Machine-learning estimates, not calculations

## monoclinic HfO2 [P21/c], Si_O-Li_i complex
surrogate HSE06 results
remark: shallow levels aren't counted
(+5/+3) level measured from the valence band maximum: 2.49 eV